# Surrogate-model predictions for materials that may not exist (not first-principles results)

1. LiTaCuO4 [I41/amd]: ML-hybrid DFT (HSE06) estimated band gap 3.54 eV
2. C6H5ClN6 [Pc]: ML-hybrid DFT (HSE06) estimated band gap 4.27 eV
3. Rb3Ba2PaO6 [C2/m]: ML-hybrid DFT (HSE06) estimated band gap 4.64 eV
4. CsLiCeCl6 [P-31c]: ML-hybrid DFT (HSE06) estimated band gap 3.31 eV
5. SrMgP3O2N5 [P2_1/c]: ML-hybrid DFT (HSE06) estimated band gap 5.68 eV
6. Ti3Si4Se [I-4m2]: ML-hybrid DFT (HSE06) estimated band gap 0.00 eV
7. CuSn2O5 [Cmcm]: ML-hybrid DFT (HSE06) estimated band gap 2.82 eV
8. Ba3Nd6Y4Bi2O21 [I-4m2]: ML-hybrid DFT (HSE06) (remark: 4f levels left out) estimated band gap 3.41 eV
9. SiBi2 [P21/c]: ML-evGW0 estimated band gap 0.76 eV
10. BiCs24As7Se32 [P-42m]: ML-HSEsol estimated band gap 1.93 eV
11. La3AlO6 [P2_1/c]: ML-hybrid DFT (HSE06) estimated band gap 5.80 eV
12. K2Sc5Cd5Ag3Cl30 [P-3m1]: ML-hybrid DFT (HSE06) estimated band gap 4.06 eV
13. KCrO3 [R-3]: ML-G0W0 with spin-orbit coupling estimated band gap 2.44 eV
14. KCaMoReO8 [P2/c]: ML-hybrid DFT (HSE06) estimated band gap 4.40 eV
15. SnMgCrSe4 [Imma]: ML-hybrid DFT (HSE06) estimated band gap 0.00 eV
16. Cu2ZrGe3 [C2/m]: ML-hybrid DFT (HSE06) estimated band gap 0.00 eV